Machine-learning estimates for possibly hypothetical materials (not simulated directly)

Ag₉GdO₁₇ [Imm2]; ML-r2SCAN meta-GGA; bulk modulus B: 110 GPa
a-Sc₀.₉Nd₀.₁O₁.₂₉As₀.₁₄ deposited on GaN; ML-r²SCAN with hybrid band edges (remark: a learned potential made the glass; this method failed a lab check; 4f levels left out); ΔE_c (insulator relative to the semiconductor): 1.5 eV
Fr2AlPt3O12 [R-3m]; ML-r2SCAN meta-GGA; formation energy: -1.1 eV/atom
WMn₈Si₁₅O₄₀ [P1̄]; ML-r²SCAN+U; bulk modulus B: 168 GPa
Mg₂₃.₇Al₂₁O₅₅.₃ glass; ML-r²SCAN+rVV10 (remark: a learned potential made the glass); formation energy per atom (E_form): -3.1 eV/atom
ZrSrB₂S₆ [R3̄], Hf_Zr, in the growth that favours it most; ML-r²SCAN+rVV10 with HSE06 band edges (remark: further charges may be stable); defect formation energy at mid-gap: 0.0 eV
Sn₃V₄O₁₄ [P2₁/c], (111̄) surface, from the bulk band edges; ML-r2SCAN meta-GGA; valence band maximum below the vacuum level: 6.1 eV
Bi₆Fe₇Nb₉Cs₈O₄₆ [P1̄]; ML-HSE06 hybrid DFT; high-frequency relative permittivity: 3.7
Bi₂Fe₂SrO₇ [P6₃/m], (0001) surface, from the bulk band edges; ML-r²SCAN+U; valence band maximum below the vacuum level: 4.4 eV
Si₂₈.₆Zr₃.₈Ti₂.₄O₅₆N₉.₁ glass; ML-r²SCAN+rVV10 (remark: a learned potential made the glass); ρ: 2.7 g/cm3
NpBa₃KS₆ [R3̄c], F_S, in the growth that favours it most; ML-r²SCAN+rVV10 with HSE06 band edges (remark: further charges may be stable); defect formation energy at mid-gap: 0.4 eV
MgTe/Hg0.625Mg0.375Te on MgS0.25Te0.75(001); ML-HSE06+SOC (remark: this method failed a lab check); ΔE_c (second layer relative to the first layer): -1.4 eV
CrSbSe₂ [P2₁/m]; ML-r²SCAN+rVV10; estimated VBM–CBM gap: 0.0 eV
Ag₉Pd₃Ba [C2/m], (010) surface; ML-r2SCAN meta-GGA; surface energy: 1.0 J/m^2
germanium-silicon-arsenic-tellurium-sulfur glass (8 at.% Ge, 10 at.% Si, 22 at.% As, 13 at.% Te and 47 at.% S); ML-r²SCAN+D3 (remark: a learned potential made the glass); formation energy per atom (ΔE_f): -0.2 eV/atom
amorphous As15Si25Te60; ML-r²SCAN+D3 (remark: a learned potential made the glass); estimated E_gap (excl. tail states): 1.2 eV
Ga₂In₂SrAs₂ [R3̄m]; ML-r²SCAN+rVV10; modulus of elasticity in shear: 36 GPa
amorphous Mg80La13Ge7 oxynitride with 58% N; ML-r²SCAN with HSE06's shift (remark: a learned potential made the glass; this method failed a lab check); estimated Tauc optical gap: 2.8 eV
HfAu2 [I4/mmm], (101) surface; ML-DFT (PBEsol); E_vac − E_F: 4.9 eV
V3Fe [Pm-3n], (210) surface; ML-r2SCAN meta-GGA; E_vac − E_F: 4.2 eV
RuAl(110) deposited on Li₃PO₄(010); ML-r²SCAN+rVV10 (remark: this method failed a lab check); W_sep: 0.6 J/m^2
Ta₃La₇Se₄O₃₀ [P1̄]; ML-r2SCAN meta-GGA; estimated VBM–CBM gap: 3.6 eV
amorphous Nb56In23La21 oxide; ML-r²SCAN+rVV10 (remark: a learned potential made the glass); ρ: 5.4 g/cm3
Cr₃TiO₈ [P1], at 300 K; ML-r²SCAN+U; lattice contribution to thermal conductivity in the isotopically pure limit: 12 W m⁻¹ K⁻¹
gallium-germanium-tellurium glass (6 at.% Ga, 43 at.% Ge and 51 at.% Te); ML-r²SCAN+D3 (remark: a learned potential made the glass); formation energy per atom (ΔE_f): 0.0 eV/atom
In₂CuPS₂ [I4̄m2], P_S; ML-HSE06 hybrid DFT (remark: further charges may be stable); (0/-1) defect level above the top of the valence band: 0.6 eV
FeCuKSe₂ [I4̄m2]; ML-r2SCAN meta-GGA; modulus of elasticity in shear: 18 GPa
CuInO2 [C2/m]; ML-r²SCAN+rVV10; formation energy: -1.3 eV/atom
HgCl2 [R-3]; ML-r²SCAN+rVV10; lattice contribution to the thermal conductivity at room temperature (directional average, single isotope per element, r2SCAN + BTE): 0.6 W m⁻¹ K⁻¹
MnBAlTe4 [Aem2], at 300 K; ML-r²SCAN+rVV10; lattice contribution to thermal conductivity in the isotopically pure limit: 5 W m⁻¹ K⁻¹
Sr2ScSbO6 [P21/c]; ML-r²SCAN, quasi-harmonic to first order; r²SCAN orientation-averaged coefficient of linear thermal expansion at room temperature: 8 ppm/K
C₃₂H₃₀Si₂ [P1̄]; ML-HSE06 hybrid DFT; estimated VBM–CBM gap: 2.6 eV